Crystal, Symmetry, Case, Theory, Remark, Result
amorphous ZrxGe1−xO2 (x = 0.7)/SiGe3 stack, -, -, ML-r²SCAN with hybrid band edges, a learned potential made the glass; this method failed a lab check, "conduction band offset (CBO, barrier for electrons) 1.9 eV"
Cu2Ga3, "P4/mmm, tetragonal", (100)-oriented surface, ML-r2SCAN meta-GGA, -, work function φ 4.4 eV